Formula & Space group & System & Theory & Remark & Result \\
\hline
IrNbS4 & C2/m & neutral S vacancy, S-rich & ML-r²SCAN & - & formation enthalpy 2.13 eV \\
Ca$_2$Cd$_7$F$_{18}$ & No. 2 & - & ML-r²SCAN & - & hole effective mass m$_h$* 8.9 m₀ \\
Na5LiB6O12 & C2 & - & ML-r²SCAN & - & rigidity modulus 25.1 GPa \\
Ca2SnO3 & C2/c & - & ML-r2SCAN+rVV10 & - & m$_e$* 0.58 m₀ \\
ordered In$_{0.5}$Al$_{0.5}$N & No. 1 & (101) face & ML-r2SCAN+D4 & - & ionization energy 5.28 eV \\
As$_7$Te$_{78}$Se$_{15}$ glass & - & - & ML-r2SCAN with HSE06's shift & a learned potential made the glass; this method failed a lab check & predicted Tauc gap energy E$_T$ 0.56 eV \\
amorphous Sc0.8Y0.2O1.5 on GaN & - & - & ML-r2SCAN with hybrid band edges & a learned potential made the glass; this method failed a lab check & band offset CBM(Sc$_{0.8}$Y$_{0.2}$O$_{1.5}$) − CBM(GaN) 1.63 eV \\
Fe$_4$P$_6$ON$_{12}$ & No. 217 & - & ML-HSE & - & electronic part of the relative permittivity (ε$_{el}$) 4.33 \\
CuPO$_3$ & No. 12 & (001) face & ML-r²SCAN & - & E$_{surf}$ 0.24 J/m^2 \\
CuPd(110) on a MgF$_2$(110) substrate & - & - & ML-r2SCAN+rVV10 with HSE06 band edges & - & Schottky barrier height for electrons 3.24 eV \\
Be$_2$NbGeSiN$_5$ & No. 21 & (101) face & ML-r²SCAN & - & ionization energy 4.81 eV \\
amorphous La75Nb12Zr7Al6 oxide & - & - & ML-r2SCAN with HSE06's shift & a learned potential made the glass; this method failed a lab check & predicted Tauc gap energy E$_T$ 4.74 eV \\
Er3SiSe2 & C2/c & (131) surface & ML-r²SCAN & - & WF 3.06 eV \\
stack of two PbBi$_2$Se$_4$ monolayers & - & - & ML-r2SCAN+rVV10 & this method failed a lab check & separation energy per unit area 0.294 J/m^2 \\
GaAs$_{1-x}$P$_x$ (x = 0.3125)/Si heterojunction, (001) orientation, at the in-plane lattice constant of GaAs & - & - & ML-HSE06 + SOC & this method failed a lab check & band offset CBM(Si) − CBM(GaAs$_{0.6875}$P$_{0.3125}$) -0.78 eV \\
Hf(0001) contact to 1L MoSe$_2$ & - & - & ML-r2SCAN+rVV10 & - & work of separation without relaxation 2.11 J/m^2 \\